ML estimates for materials that may not exist (not calculations)

Calculations on K₂V₈O₂₁ (space group C2/m, No. 12) with ML-r²SCAN shifted to the HSE06 gap yield a birefringence in the long-wavelength limit of 0.15.

With ML-r²SCAN+U shifted to the HSE06 gap, we obtain for Ca₂FeAl₂Ge₃O₁₃ (space group P2₁/m, No. 11) a birefringence in the long-wavelength limit of 0.16.

With ML-r²SCAN+U shifted to the HSE06 gap, we obtain for Tl2MnCl2F2 (space group I4/mmm) a birefringence in the long-wavelength limit of 0.05.

Calculations on Ni₇Mn₅O₁₂ (space group P3m1, No. 156) with ML-r²SCAN+U shifted to the HSE06 gap yield a birefringence in the long-wavelength limit of 0.024.

Calculations on CsSe₂ (space group C2/m, No. 12) with ML-r²SCAN+rVV10 shifted to the HSE06 gap yield a birefringence in the long-wavelength limit of 0.7.

Calculations on Na₂MnP₅O₁₅ (space group P2₁/m, No. 11) with ML-r²SCAN+U shifted to the HSE06 gap yield a birefringence in the long-wavelength limit of 0.07.

With ML-r²SCAN shifted to the HSE06 gap, we obtain for Mg₅Zn₃Ni₂Ge₅O₂₀ (space group R3̄m, No. 166) a birefringence in the long-wavelength limit of 0.015.

Calculations on Sr₂CoUSe₆ (space group P2₁/c, No. 14) with ML-r²SCAN shifted to the HSE06 gap yield a birefringence in the long-wavelength limit of 0.17.

With ML-r²SCAN shifted to the HSE06 gap, we obtain for Tb₃ScN₄ (space group P2/c, No. 13) a birefringence in the long-wavelength limit of 0.016.

With ML-r²SCAN shifted to the HSE06 gap, we obtain for Ba3ScIrO6 (space group R-3c) a birefringence in the long-wavelength limit of 0.13.

Calculations on (ClH₄)₂Cr₃O₈ (space group P4bm, No. 100) with ML-r²SCAN+U+rVV10 shifted to the HSE06 gap yield a birefringence in the long-wavelength limit of 0.03.

With ML-r²SCAN+U shifted to the HSE06 gap, we obtain for NaLa₂MoO₆ (space group P2₁/c, No. 14) a birefringence in the long-wavelength limit of 0.08.

Calculations on CaAl2SiN4 (space group P21/m) with ML-r²SCAN shifted to the HSE06 gap yield a birefringence in the long-wavelength limit of 0.04.

With ML-r²SCAN shifted to the HSE06 gap, we obtain for Cs₂Ge₂Se₅ (space group I4̄2m, No. 121) a birefringence in the long-wavelength limit of 0.07.

Calculations on C₁₈H₁₇ClO₂S (space group P1̄, No. 2) with ML-r²SCAN+rVV10 shifted to the HSE06 gap yield a birefringence in the long-wavelength limit of 0.3.

Calculations on KMnAl₄O₆F₃ (space group P2₁, No. 4) with ML-r²SCAN+U shifted to the HSE06 gap yield a birefringence in the long-wavelength limit of 0.008.

Calculations on Sr₂EuTaO₆ (space group P2₁/c, No. 14) with ML-r²SCAN shifted to the HSE06 gap yield a birefringence in the long-wavelength limit of 0.015.

With ML-r²SCAN+rVV10 shifted to the HSE06 gap, we obtain for C₁₂H₁₂BrFN₂O₃ (space group P1̄, No. 2) a birefringence in the long-wavelength limit of 0.4.

Calculations on trigonal hafnium molybdate (space group P3̄1c, No. 163) with ML-r²SCAN+rVV10 shifted to the HSE06 gap yield a birefringence in the long-wavelength limit of 0.04.

With ML-r²SCAN+U shifted to the HSE06 gap, we obtain for Na₂CaMn₅NiO₁₀ (space group P1, No. 1) a birefringence in the long-wavelength limit of 0.21.

With ML-r²SCAN+U shifted to the HSE06 gap, we obtain for Tl₃UBr₆ (space group P2₁/c, No. 14) a birefringence in the long-wavelength limit of 0.020.

Calculations on Mg₃AsN (space group P2₁, No. 4) with ML-r²SCAN shifted to the HSE06 gap yield a birefringence in the long-wavelength limit of 0.03.

Calculations on Cs5NbPtF13 (space group P21/c) with ML-r²SCAN shifted to the HSE06 gap yield a birefringence in the long-wavelength limit of 0.012.

With ML-r²SCAN shifted to the HSE06 gap, we obtain for ZnSnSi₂O₆ (space group Cmcm, No. 63) a birefringence in the long-wavelength limit of 0.06.